Machine-learning estimates, not calculations

Fd-3m LaRu2(110) on R-3 MnTiO3(01-12) / surrogate r2SCAN+rVV10 (remark: this method failed a lab check: work of separation) / ideal work of separation 2.12 J/m2
orthorhombic Ir3Si4(100)/orthorhombic IrSi(011) junction / surrogate r2SCAN+rVV10 / ideal work of separation 4 J/m2